Crystal  Symmetry  Case  Theory  Remark  Result
Na3YF6  P21/c  (100) surface, from the bulk band edges  ML-DFT-HSE06  -  conduction band minimum below the vacuum level 0.1 eV
R-3m KPrTe₂(10-14)/F-43m ZnTe(110) junction  -  -  ML-r2SCAN+rVV10  -  shortest interatomic distance across the interface 2.7 Å
orthorhombic Zr₃Sc₉Ba₁₁KN₂₄  #35  -  ML-DFT-r2SCAN  -  cohesive energy (E_coh) 5.3 eV per atom
triclinic Ag₂FeYP₄O₁₄  #2  -  ML-r2SCAN+U shifted to the HSE06 gap  -  long-wavelength birefringence 0.04
tetragonal LiH₂  #136  -  ML-DFT-r2SCAN  -  vibrational frequency with the highest IR intensity 913 cm⁻¹
Cu2BeSiSe4  I-42m  -  ML-DFT-r2SCAN  -  maximum longitudinal piezoelectric strain constant 1 pC/N
tetragonal RuTm₂  #140  -  ML-DFT-PBEsol  4f moments left out  magnetic moment per atom 0.00 μB/atom
tetragonal Sn₃Ru₄Sc  #139  -  ML-DFT-r2SCAN  -  visible transmittance T_vis at a film thickness of 10 nm 24 %